ML-DFT (r2SCAN) gives Sm$_{2}$RuSi$_{2}$ (space group P4/mmm, #123) a Young's modulus E of 146 GPa.
ML-r²SCAN+rVV10 predicts that CsCdAlTe3 (space group C2221) has a Young's modulus E of 27.0 GPa.
ML-DFT (r2SCAN) gives Sr3Rh2Au2Ge4 (space group Immm) a Young's modulus E of 103 GPa.
ML-DFT (r2SCAN) predicts that Hf2Zn2Mo7Ir4C2 (space group P4/nmm) has a Young's modulus E of 336 GPa.
ML-r²SCAN+U gives Rb$_{4}$Zn$_{7}$(PO$_{4}$)$_{6}$ (space group Cm, #8) a Young's modulus E of 55 GPa.
ML-DFT (r2SCAN) predicts that Hf$_{9}$AgBAuN$_{5}$ (space group P$\bar{4}$3m, #215) has a Young's modulus E of 292 GPa.
ML-r²SCAN+rVV10 predicts that C$_{14}$H$_{10}$I$_{2}$FeO$_{4}$S$_{4}$ (space group P$\bar{1}$, #2) has a Young's modulus E of 15.9 GPa.
ML-r²SCAN+rVV10 predicts that Ba$_{2}$YCl$_{7}$ (space group P2$_{1}$/c, #14) has a Young's modulus E of 39.8 GPa.
ML-DFT (r2SCAN) predicts that Nb$_{2}$MnCoSi$_{2}$ (space group Pmc2$_{1}$, #26) has a Young's modulus E of 290 GPa.
ML-DFT (r2SCAN) gives Ba$_{2}$PtIn$_{6}$ (space group P$\bar{3}$m1, #164) a Young's modulus E of 47.4 GPa.
ML-DFT (r2SCAN) predicts that Mn$_{2}$Zn$_{3}$Cu$_{4}$Rh$_{3}$ (space group C2/m, #12) has a Young's modulus E of 163 GPa.
ML-DFT (r2SCAN) gives CuP (space group P$\bar{6}$m2, #187) a Young's modulus E of 120 GPa.
ML-DFT (r2SCAN) gives Y$_{6}$AgGa$_{2}$ (space group P$\bar{6}$2m, #189) a Young's modulus E of 73 GPa.
ML-DFT (r2SCAN) gives PtSnAl (space group Cmcm) a Young's modulus E of 119 GPa.
ML-DFT (r2SCAN) gives In$_{3}$SnGePtAs$_{2}$ (space group R3m, #160) a Young's modulus E of 70 GPa.
ML-DFT (r2SCAN) gives EuCu$_{6}$Te$_{6}$S (space group R3m, #160) a Young's modulus E of 47.2 GPa.
ML-r²SCAN+U gives triclinic TaVFeO6 (space group P-1) a Young's modulus E of 211 GPa.
ML-DFT (r2SCAN) predicts that Nb$_{6}$V$_{2}$O$_{7}$ (space group Fm$\bar{3}$m, #225) has a Young's modulus E of 316 GPa.
ML-DFT (r2SCAN) gives SrPr$_{2}$O$_{4}$ (space group Pnma, #62) a Young's modulus E of 121 GPa.
ML-r²SCAN+rVV10 predicts that CaMgBi (space group P31m, #157) has a Young's modulus E of 57 GPa.
ML-DFT (r2SCAN) predicts that TiCu4Al (space group Cmmm) has a Young's modulus E of 160 GPa.
ML-r²SCAN+rVV10 gives LiSiZn (space group F$\bar{4}$3m, #216) a Young's modulus E of 81 GPa.
ML-DFT (r2SCAN) gives K6TaGa3Bi4O23 (space group P21/c) a Young's modulus E of 121 GPa.
ML-DFT (r2SCAN) gives Ni2TiRh3 (space group P4/mmm) a Young's modulus E of 262 GPa.